Estimates, from a fitted model

For each compound: ML-estimated Debye temperature [K]; ML-estimated bulk modulus B [GPa]
Mn2Fe6Ti5 | 470 174
R3m CrNiSe2 | 250 76
Hf3Ga3S2 | 320 126
HfNiSb | 280 131
Ba3CuZn2O9 | 320 98
TlAg2 | 150 65
CaBi3 (Pm-3m, No. 221) | 120 43.9
CoGdS | 300 96
SmMo2Al4 | 440 127
Mo3As7 | 410 153
Co2Mn6B4CO16 | 490 127
Fe2.482Mn0.438Ge1.02Te2 | 220 45.9
Mn3PPt | 320 127
Be2Ag2HgCl8 | 140 18.7
FeBi3 | 140 51
Ti0.99Nb0.01B1.97 | 1200 252
SiCu5H11N3 | 350 36.2
ZnInGa3Cu2O5 | 370 117
CuRh2Se3.81Te0.19 | 190 95
P4/mmm KBi | 130 17.4
BaCu3Ru4O12 (Im-3, No. 204) | 470 218
TmCs9Sb4 | 110 14.7
CoLi (Pm-3m, No. 221) | 350 63
Ba0.92Ni4Sn6.11Sb5.89 | 270 85